Estimates, from a fitted model

# ML-estimated bandgap [eV]; ML-estimated highest optical phonon frequency [cm⁻¹]; ML-estimated optical dielectric constant; ML-estimated bulk modulus [GPa]
Na2Si2Hg3O8: 3.32 972 3.4 74
Ba1.812H2.618P0.02Br0.98: 2.90 955 4.1 27.4
Al2MgSe4: 3.46 432 5.3 44.3
Fe0.17Zr0.96Si0.04S2: 0.78 406 10 69
CsBi0.96Sb0.04SeS: 1.12 273 6.9 23.3
Bi4CaSrO8: 2.95 650 4.8 37.8
Ba3Ta1.8Nb0.2S8: 1.74 451 7.1 46.4
Rb3Ta2LiSe12: 1.71 340 5.6 18.3